## DyNbCo9Si3 (P1, triclinic)
ML-r2SCAN results
Young's modulus of elasticity: 207 GPa

## Ca4Ni4CrO3(PO4)(P2O7)3 (P1, triclinic)
ML-r²SCAN+U results
Young's modulus of elasticity: 110 GPa